YSc2Pd3 (P4/mmm), (102) surface by an ML model of the study of adsorption in HSE06 (starting from r2SCAN's structures) => HSE06-calculated hydrogen adsorption energy ΔE_H -0.77 eV
Cr2Se3 (R-3m), (0001) surface by ML-RPBE => oxygen adsorption energy calculated with the RPBE functional 2.22 eV